compound, space group, system, theory, remark, result
YCuIn, Pnma, -, ML-r2SCAN, -, total density of states (TDOS) at E_F 0.500 per eV per atom
Zr2ReRh, P-3m1, -, ML-PBEsol, -, mean atomic volume 17.4 Å³/atom
NiTi2V2N3, Pmmn, -, ML-r2SCAN, -, R at λ = 633 nm 55.1 %
La8AlNi3Ag2Au2, P-3m1, -, ML-r2SCAN, -, Debye temperature (Θ_D) 162 K
Pd4Ir3Cu2, C2/m, -, ML-r2SCAN, -, Debye temperature (Θ_D) 330 K
Cu2HgSiTe3Se, Cm, Cl interstitial, "ML-r²SCAN+rVV10, against HSE06's band edges", -, distance of the deepest charge transition level from the closer band edge 0.231 eV
"film of orthorhombic ZnCl2(100) on orthorhombic MgTe2O5(110), lattice match 2", -, -, ML-r²SCAN+rVV10 with HSE06 band edges, -, conduction-band offset (ZnCl2 minus MgTe2O5) 0.65 eV
ZnGeTe2, R-3m, "La-for-Ge substitution, under the most favorable growth conditions for the defect", ML-r²SCAN+rVV10 with HSE06 band edges, further charges may be stable, "defect formation energy ΔH_D,q (q = +1, E_F = E_V) 0.40 eV"
La2RhAgN, P4/mmm, -, ML-r2SCAN, -, LSPR quality factor −ε′/ε″ (λ = 633 nm) 0.16
ScPS4 (scandium thiophosphate), P-1, -, ML-r²SCAN+rVV10 and r²SCAN, -, stabilisation energy of the electron polaron 54 meV
NbCrP2, P6_3/mmc, -, ML-r2SCAN, -, mean acoustic wave velocity 4.86 km s⁻¹
Ca2Ge3, Cmcm, -, ML-r2SCAN, -, minimum unscreened plasma frequency 2.38 eV
K2EuWO4(AsO4), Ibca, -, ML-r2SCAN, -, mean atomic volume 16.9 Å³/atom
K2PbO2 (potassium plumbite), P2_12_12_1, at 300 kelvin, ML-r2SCAN, -, median speed of heat-carrying phonons 1.55 km s⁻¹
TlKMgF6, P4_2nm, -, ML-r2SCAN, -, hole effective mass m_h* in the (001) plane 5.3 m_0
amorphous Ga47Te20Se18Si15, -, -, ML-r²SCAN+rVV10, a learned potential made the glass, CN_avg 3.6
Sr2NbGdO6, Cm, -, ML-r²SCAN+U, -, slope of E_g versus pressure 7 meV/GPa
NaLiCdSiSe4, Pc, at 300 kelvin, ML-r2SCAN, -, lattice part of the thermal conductivity along c 1.19 W/(m K)
AcAl(PO4)2, P-3, -, ML-r²SCAN+U, -, in-plane electron effective mass m*_ab 0.52 m_0
CaZn2Si2O7, Imm2, -, ML-r2SCAN, -, stiffness coefficient c11 163 GPa
RbVO2(IO3)2, P-1, -, ML-r2SCAN, -, Debye temperature (Θ_D) 240 K
N23H29O4As, P1, -, ML-r²SCAN+rVV10, -, density-of-states mass m_d* for holes 10.6 m_0
Mn3Tl2CrCu3S10, C2/m, -, ML-r2SCAN, -, magnetization M 0.617 μB/atom
PuGe, Pnma, -, ML-r2SCAN, -, absorptive part of the interband relative permittivity at 0.5 eV 32.2
Li3Be3Ga11Ge4As14, P-1, -, ML-r2SCAN, -, phonon free energy F_ph(50 K) 36.6 meV per atom
V3Si2Ge4Ir12, R-3, -, ML-r2SCAN, -, ρ 15.4 g/cm³
Mg2Al3ZnGa3Te9, Cm, -, ML-r2SCAN, -, Young's modulus of elasticity 42.1 GPa
Sr3IrSc, C2/m, -, ML-r2SCAN, -, DOS(E_F) (with SOC) 0.74 per eV per atom
RbLiZrO3, C2/c, -, ML-r2SCAN, -, energy separation ΔE to the next valence band 0.030 eV
SrSi(AsO4)2, C2/m, -, ML-r2SCAN, -, lattice contribution to the static dielectric constant 7.1
Ho8CoCu8Pb7, Fmm2, -, ML-r2SCAN, -, ρ 10.8 g/cm³
YIr6Au5, Cmmm, -, ML-r2SCAN, -, dip position in the reflection spectrum 476 nm